Machine-learning estimates:

At the ML-r2SCAN+rVV10 with HSE06 band edges level, CoB(210) on top of tetragonal HfO₂(001) (remark: this method failed a lab check) shows a Schottky barrier Φ_n of 2.02 eV.
According to ML-r2SCAN+rVV10 with HSE06 band edges, Im-3m Cs(110) on P-3c1 Mg4Ta2O9(0001) (remark: this method failed a lab check) has a Schottky barrier Φ_n of 0.82 eV.